# Output of a DFT surrogate

When monolayer h-BN on Mo(111) is calculated with ML-r²SCAN+rVV10 with HSE06 band edges (remark: this method failed a lab check), the Schottky barrier height for electrons is 1.89 eV. When the 1L MoSi2N4/NbC(100) interface is calculated with ML-r²SCAN+rVV10 with HSE06 band edges (remark: this method failed a lab check), the Schottky barrier height for electrons is 0.05 eV. We ran ML-r²SCAN+rVV10 with HSE06 band edges on the 1L GaTe/Bi(0001) interface (remark: this method failed a lab check) and found that its Schottky barrier height for electrons is 0.44 eV. We ran ML-r²SCAN+rVV10 with HSE06 band edges on the 1L MoTe2/In(101) interface (remark: this method failed a lab check) and found that its Schottky barrier height for electrons is 0.36 eV.